# Properties predicted by machine learning for materials that may not exist

formula; space group; case; functional; remark; result
monoclinic Ni4V2O9; No. 4; vanadium-on-nickel antisite; ML-DD-RSH-CAM; further charges may be stable; transition level above valence band (+1/0) 2.5 eV
tetragonal Cs2BaF4; No. 139; (001) surface plane, from the bulk band edges; ML-hybrid DFT (HSE06); -; ionization potential 7.1 eV
AlSb/Zn0.875Mg0.125Te on ZnTe(001); -; -; ML-HSE06+SOC; this method failed a lab check; electron barrier from the first layer into the second 0.1 eV
rhombohedral Al2WCN2; No. 160; (0001) surface plane; ML-DFT (r2SCAN); -; work function 4.3 eV
rhombohedral Ac2HfCu2AuO9; No. 166; -; ML-r2SCAN+U; -; estimated band gap 0.0 eV
SrHfO3/SrSnO3 on LaScO3(001); -; -; an ML model of a dielectric-dependent hybrid+SOC; this method failed a lab check; electron barrier from the first layer into the second -2.3 eV
amorphous Si76Zr15La9 oxynitride with 62% N; -; -; ML-DFT (r2SCAN); a learned potential made the glass; static dielectric constant 12
face-centered cubic Au; -; dilute Fe dopant; ML-DFT (r2SCAN); -; heat of solution from its element 0.5 eV